orthorhombic HoPdAs in Pnma / ML-DFT-HSE06 (remark: 4f levels left out) / predicted bandgap energy: 0.00 eV
NbC(100)/monolayer PdSe2 contact / ML-r2SCAN+rVV10 / W_ad (unrelaxed): 1.24 J/m^2
trigonal YPtAsO6 in P312 / ML-r2SCAN, quasi-harmonic to first order / r2SCAN-calculated average linear thermal expansivity at T = 300 K: 4.1 ppm/°C
Na2Sr3Hf3C2O13 in P-421m / ML-DFT-HSE06 / high-frequency relative permittivity: 3.27
rhombohedral YSc2MgPt4(10-11) surface in R-3m / ML-RPBE / hydrogen adsorption energy calculated with the RPBE functional: -0.35 eV
K3ScTe3 in C2/m / ML-r2SCAN+rVV10 (remark: without LO-TO splitting) / highest optical phonon frequency at Γ: 255 1/cm
interface of PbTixGe1−xO3 (x = 0.5) with Ca0.5Pb0.5Sn0.25Ti0.75O3, coherently strained to (001)-oriented La0.5Bi0.5ScO3 / an ML model of a dielectric-dependent hybrid + SOC (remark: this method failed a lab check) / CBO (second layer − the first layer): -0.39 eV
monoclinic AgZnInTe3 in Cm, N incorporated on the Te sublattice / ML-r2SCAN+rVV10 with HSE06 band edges (remark: further charges may be stable) / charge-state transition level (-/0) referenced to the VBM: 0.01 eV